# Values estimated by a neural network

With ML-r²SCAN+rVV10, we obtain for KBaCa₆Y₄HgSb₉ (space group P4/nmm, no. 129) a vibrational free energy (50 K) of 20.8 meV/atom.
With ML-r²SCAN, we obtain for Cs2TeO4 (space group Cmcm) a vibrational free energy (50 K) of 47.4 meV/atom.
With ML-r²SCAN, we obtain for sodium niobium oxide (NaNbO₃) (space group R3c, no. 161) a vibrational free energy (50 K) of 62.3 meV/atom.
With ML-r²SCAN+rVV10, we obtain for SnMn₂S₆ (space group R3, no. 146) a vibrational free energy (50 K) of 42.6 meV/atom.
With ML-r²SCAN, we obtain for LaLiSi (space group Pnma, no. 62) a vibrational free energy (50 K) of 37.2 meV/atom.
Calculations on Nd₄La₂O₉ (space group P3̄c1, no. 165) with ML-r²SCAN yield a vibrational free energy (50 K) of 48.6 meV/atom.
Calculations on Mg₂ZnTe₃ (space group P3, no. 143) with ML-r²SCAN+rVV10 yield a vibrational free energy (50 K) of 26.3 meV/atom.
With ML-r²SCAN, we obtain for Rb₂NpTa₃O₁₂ (space group R3̄m, no. 166) a vibrational free energy (50 K) of 59.0 meV/atom.
With ML-r²SCAN, we obtain for Ba3ZnO4 (space group Cmmm) a vibrational free energy (50 K) of 36.4 meV/atom.
Calculations on BaCa₃CuO₆ (space group R3̄c, no. 167) with ML-r²SCAN yield a vibrational free energy (50 K) of 51.8 meV/atom.
With ML-r²SCAN, we obtain for FeRh₂In (space group Fm3̄m, no. 225) a vibrational free energy (50 K) of 28.7 meV/atom.
Calculations on CsCa5F11 (space group C2/m) with ML-r²SCAN+rVV10 yield a vibrational free energy (50 K) of 44.0 meV/atom.